# Surrogate-model predictions (not first-principles results)

[ML-r²SCAN] CoIr2Pd3Si3 (space group P-42m): resistivity times mean free path along worst axis = 32.0 ×10⁻¹⁶ Ω m²
[ML-r²SCAN] Nb2O9Ra3Sr (space group P6_3/m), (41-50) surface: filled surface states above valence top = 0.446 eV
[ML-r²SCAN] BaFe8O24Sr11 (space group C2/m): magnetisation = 0.001 T
[ML-r²SCAN] Sr6V2O (space group P21/c): transverse sound speed = 1.88 km/s
[ML-r²SCAN] Be4MnO5Se6Si3 (space group P-1): electron mass (along c) = 3.5 m_e
[ML-r²SCAN] AgO12Rh3Zr4 (space group P-1): universal anisotropy index = 0.79
[ML-r²SCAN] Au2Mo2Sr (space group I4/mmm): interband ε2 (1.5 eV) = 20.9
[ML-r2SCAN+rVV10] NiTeO3 (nickel tellurite) (space group C2/m): distance to the next conduction band of its spin = 0.09 eV
[ML-r²SCAN] AlSeZr2 (space group P4/mmm): mean interband ε2 from 800 to 2500 nm = 23.9
[ML-r²SCAN] Ca2O7Sn2Zn (space group P-42_1m): electronic polarisability = 18.2 Å³ per formula unit
[ML-r²SCAN] HfMoV4 (space group C2/m): transverse sound speed = 2.45 km/s
[ML-r²SCAN] Pt6Sc5Ti (space group Immm): absorption of a small sphere in water (700 to 1350 nm) = 5.78 μm²/μm³